# Values estimated by a neural network for real and hypothetical materials (not first-principles results)

We ran ML-r2SCAN+rVV10 with HSE06 band edges on P42/nmc HfO2(001) on F-43m GaAs(110), fit 2 and found that its valence band lineup (HfO2 measured from GaAs) is -4.1 eV.